Estimates, from a fitted model

# ML-estimated bulk modulus [GPa]; ML-estimated thermal conductivity [W/(cm K)]; ML-estimated highest zone-centre phonon frequency [wavenumbers]; ML-estimated Debye temperature [K]; ML-estimated polycrystalline shear modulus [GPa]
Ga<sub>3.55</sub>Nb<sub>0.45</sub>O<sub>6.91</sub> is 173 0.042 867 530 73
HoGaO<sub>3</sub> is 188 0.067 690 500 89
Ge<sub>0.824</sub>Sn<sub>0.206</sub>Se<sub>2</sub> is 20.7 0.015 316 180 12.4
Ag2PdF6 is 36.2 0.011 562 190 11.5
PtNi<sub>4</sub>Tb is 162 0.30 308 340 73
Mg<sub>0.25</sub>BiPb<sub>0.75</sub>BrO<sub>2</sub> is 46.2 0.0067 561 190 22.2
RhGe3 (Im-3) is 125 0.09 262 330 54
Bi<sub>2</sub>Mn<sub>2</sub>O<sub>7</sub> (Fd-3m) is 162 0.025 675 420 83
Zn<sub>4</sub>Si<sub>3</sub> is 78 0.08 358 390 45.1
W<sub>2</sub>Dy<sub>2</sub>O<sub>7</sub> is 175 0.038 708 410 81
Ir<sub>2</sub>La<sub>2</sub>O<sub>7</sub> is 179 0.032 647 390 66
F<sub>7</sub>NaNi<sub>2</sub>Sr is 71 0.021 548 400 33.6
LiSb<sub>2</sub>La is 54 0.15 257 250 29.7
YbRh2Ge2 is 138 0.22 289 270 53
K<sub>1.49</sub>Ag<sub>0.51</sub>MgC<sub>2</sub>O<sub>6</sub> is 61 0.017 1466 410 27.6
YCl<sub>2</sub> is 28.0 0.039 289 240 14.9
Te<sub>0.63</sub>Se<sub>0.37</sub> is 19.6 0.016 186 160 14.8
Sr2AlGe2 is 50.0 0.023 305 280 32.4